{"formula": "Ir2Se3Ga", "sg": "I4/mmm", "xc": "ML-r2SCAN meta-GGA", "total magnetic moment per atom [μ_B/atom]": 0.000}
{"formula": "C4H7BrINPt2", "sg": "Cc", "xc": "ML-r2SCAN+rVV10", "C12 [GPa]": 11}